Crystal; Space group; System; Theory; Remark; Result
Cu4Sn7S16; R-3m; -; ML-r2SCAN+rVV10; -; average LTC at 300 K excluding isotope scattering, from r2SCAN Boltzmann transport calculations 3.8 W/mK
LaTiClF6; Pnma; -; ML-r²SCAN; -; hole effective mass m_p* 6.4 m_0
CaMg2Sb2; P-3m1; (10-11) surface; ML-r2SCAN+rVV10; -; E_surf 0.57 J/m2
Li2Zn4O5; Pnnm; -; ML-r2SCAN+U; without LO-TO splitting; highest phonon wavenumber at q = 0 (without LO–TO splitting) 643 cm⁻¹
Y2RhCu2; C2/m; -; ML-r²SCAN; -; unscreened plasma frequency 3.15 eV
Zr2Ni/AlGaN2(0001); -; -; ML-r2SCAN with HSE06 band edges; this method failed a lab check; electron Schottky barrier 0.89 eV
MoCr2Al8; Immm; -; ML-r²SCAN; -; elastic shear modulus 95 GPa
Dy2Ta3Cu9O15; P21; oxygen interstitial; ML-DD-RSH-CAM; "further charges may be stable; 4f levels left out"; trap level E_t − E_v (0/−) 1.65 eV
WSe2(0001) (P63/mmc)/CsS(011) (Immm) heterointerface, fit 2; -; -; ML-r2SCAN+rVV10 with HSE06 band edges; -; valence-band offset (WSe2 minus CsS) -0.62 eV
Ga0.875Al0.125Sb/In0.3125Al0.1875Ga0.5As0.75Sb0.25 heterostructure grown on GaSb(110); -; -; ML-HSE06 + spin-orbit coupling; this method failed a lab check; conduction-band offset (In0.3125Al0.1875Ga0.5As0.75Sb0.25 minus Al0.125Ga0.875Sb) -0.77 eV
Mn2HfO4; Imma; -; ML-r2SCAN+U, with HSE06's ε∞; -; ε_s 17.6
NaLaGa4S8; Fddd; N on S's site; ML-HSE06; further charges may be stable; trap level E_t − E_v (0/−) 0.94 eV